These calculated values have been blurred a little, so none is exact.

For V$_{O}$-mediated F$_{O}$ diffusion in zinc oxide ZnO (+3 charge state) (remark: The guest and the vacancy have formal charges of one sign, so they may repel, and be kept together only by the definition; The lowest form's or the saddle's largest moves, in the smaller cell and then in HSE06, add up to over 0.8 Å, so HSE06's value is less sure), approximate r²SCAN gives the highest saddle-point energy for solute jumps as about 0.40 eV.
Within approximate HSE06+SOC, the conduction band lineup (In$_{0.5}$Al$_{0.5}$As measured from In$_{0.9375}$Ga$_{0.0625}$As$_{0.375}$P$_{0.625}$) for the junction between In$_{0.9375}$Ga$_{0.0625}$As$_{0.375}$P$_{0.625}$ and InAlAs (50% In), strained to InP (001) comes to about 0.6 eV.
If approximate HSE06 is used for the N$_{O}$-La$_{Hf}$ complex in ordered Hf$_{0.5}$Zr$_{0.5}$O$_2$ (Pc, atomically ordered alloy), the resulting metastable (0/-) acceptor level below the conduction band is about 3.31 eV.
For 4H-CdBr$_2$(0001) [4H polytype] on a cubic InP(111)B substrate, approximate r2SCAN+rVV10 with HSE06 band edges gives the conduction band lineup (CdBr$_2$ measured from InP) as -1.1 eV.
This section concerns O on N's site next to Y on Al's site in wurtzite AlN (P63mc), whose metastable (0/-) acceptor level above the valence band in approximate r²SCAN is about 5.1 eV.
The approximate r²SCAN prediction for the minimum energy found with respect to the nearest pair for charge -2 and defect–defect distance 5.36 Å of the N$_{O}$-N$_{O}$ complex in rhombohedral AlLaO$_3$ (R$\bar{3}$c) is -0.14 eV.
With the approximate HSE06 functional, the E$_m$ (3D) for interstitial Cu (Cu$_{i}$) diffusion in Si (+1 charge state) works out to about 0.48 eV.
In the case of the F$_{i}$-C$_{Si}$ complex in Si, the association energy (neutral pair from neutral constituents, positive if bound) from approximate HSE06 is about 0.6 eV.
The approximate HSE06 functional places the association energy (neutral pair from neutral constituents, positive if bound) for the C$_{i}$-Pt$_{Si}$ complex in Si (remark: Pt_Si–C_i(0) can rearrange into a lower defect; the host may rearrange around Pt_Si–C_i(0); Pt_Si–C_i can rearrange into a lower defect) at about 1.4 eV.
